Machine-learning estimates for real and hypothetical materials (not first-principles results)

| compound | symmetry | functional | ħω_p [eV] |
|---|---|---|---|
| MgV5 | No. 12 | ML-DFT (r2SCAN) | 2.46 |
| Ni7Ir5 | P1 | ML-DFT (r2SCAN) | 3.40 |
| TiCuGe2 | P4/mmm | ML-DFT (r2SCAN) | 5.35 |
| Mn6V6In4Ga3Co2Pt3 | No. 8 | ML-DFT (r2SCAN) | 2.03 |
| SrCdZnGe2 | No. 119 | ML-DFT (r2SCAN) | 3.36 |
| BaSr3Ga6Ru10 | No. 123 | ML-DFT (r2SCAN) | 3.25 |
| Mg4In6Fe3Tc9Au2 | C2/m | ML-DFT (r2SCAN) | 2.24 |
| AlGa6Cu2Ge6Pt2 | No. 160 | ML-DFT (r2SCAN) | 4.30 |
| Y4Rh7Sb6 | No. 139 | ML-DFT (r2SCAN) | 2.57 |
| TaNbN | No. 156 | ML-DFT (r2SCAN) | 5.96 |
| Ca3Ni3Ga8 | No. 71 | ML-DFT (r2SCAN) | 3.63 |
| BaRuCo4 | No. 63 | ML-DFT (r2SCAN) | 2.89 |
| Pt5AgSn2 | P4/mmm | ML-DFT (r2SCAN) | 4.40 |
| ZnSn2Ag2 | No. 139 | ML-DFT (r2SCAN) | 7.46 |
| CaMg4Pd15 | No. 115 | ML-DFT (r2SCAN) | 4.18 |
| Sr2Rh2Li3 | No. 217 | ML-DFT (r2SCAN) | 2.74 |
| Ti2BC | No. 51 | ML-DFT (r2SCAN) | 3.85 |
| Ca4Hf3Zn52Mo6 | P31m | ML-DFT (r2SCAN) | 2.35 |
| Hf2ThNi4As4 | No. 6 | ML-DFT (r2SCAN) | 1.44 |
| CaNiCuGa2 | No. 129 | ML-DFT (r2SCAN) | 5.30 |
| Sc2PtCuGa4 | No. 187 | ML-DFT (r2SCAN) | 3.55 |
| FSrPt2 | No. 225 | ML-DFT (r2SCAN) | 4.83 |
| Hf3Zr8Sb8Pb | No. 12 | ML-DFT (r2SCAN) | 2.72 |
| La2Ru2Ge2As | No. 12 | ML-DFT (r2SCAN) | 2.87 |
| Yb3NiAs4 | No. 6 | ML-DFT (r2SCAN) | 2.02 |
| Ca4RhTi | No. 15 | ML-DFT (r2SCAN) | 1.97 |
| ZrRh3Zn2 | Cmmm | ML-DFT (r2SCAN) | 3.83 |
| Ti2Sc3Pd3 | Pmmm | ML-DFT (r2SCAN) | 3.19 |
| Ca3Si2 | No. 71 | ML-DFT (r2SCAN) | 1.84 |
| Ba4Sr8Zn3Ni4Rh2 | C2/m | ML-DFT (r2SCAN) | 1.81 |
| TaCu10Sn | No. 65 | ML-DFT (r2SCAN) | 4.32 |
| SrRh2Ga5 | No. 71 | ML-DFT (r2SCAN) | 4.71 |